Hf₂ZnO₅ (P6₃/mmc) by ML-DFT (r2SCAN) -> average LTC at 300 K excluding isotope scattering, from r2SCAN Boltzmann transport calculations 5.9 W/m·K
CdTe (P6₃mc), temperature: 300 by ML-DFT (r2SCAN) -> average LTC at 300 K excluding isotope scattering, from r2SCAN Boltzmann transport calculations 4.5 W/m·K
Ga₂MgSiN₄ (I-42m), at a temperature of 300 K by ML-DFT (r2SCAN) -> monoisotopic lattice thermal conductivity 93 W/m·K
LaMnSbO (P4/nmm), at 300 K by ML-DFT (r2SCAN) -> monoisotopic lattice thermal conductivity 6.4 W/m·K
CaPo (I41/amd), temperature: 300 by ML-DFT (r2SCAN) -> average LTC at 300 K excluding isotope scattering, from r2SCAN Boltzmann transport calculations 4.8 W/m·K
AcCa₂AsO₆ (P2₁/c), temperature: 300 by ML-DFT (r2SCAN) -> average LTC at 300 K excluding isotope scattering, from r2SCAN Boltzmann transport calculations 2.41 W/m·K
MoMgO₄ (P-1), at a temperature of 300 K by ML-DFT (r2SCAN) -> monoisotopic lattice thermal conductivity 2.31 W/m·K
RaRhBO₃F₂ (P-62c) by ML-DFT (r2SCAN) -> average LTC at 300 K excluding isotope scattering, from r2SCAN Boltzmann transport calculations 3.16 W/m·K
Bi3LaSe6 (P21/m) by ML-r²SCAN+rVV10 -> average LTC at 300 K excluding isotope scattering, from r2SCAN Boltzmann transport calculations 0.89 W/m·K
Sn₉Ca₃Po₄Te₈ (P6₃/mmc), temperature: 300 by ML-DFT (r2SCAN) -> average LTC at 300 K excluding isotope scattering, from r2SCAN Boltzmann transport calculations 0.98 W/m·K
DyTlTe₄ (P4/nbm), at a temperature of 300 K by ML-r²SCAN+rVV10 -> monoisotopic lattice thermal conductivity 0.68 W/m·K
HoSc8Al7O24 (Pnma) by ML-DFT (r2SCAN) -> average LTC at 300 K excluding isotope scattering, from r2SCAN Boltzmann transport calculations 5.3 W/m·K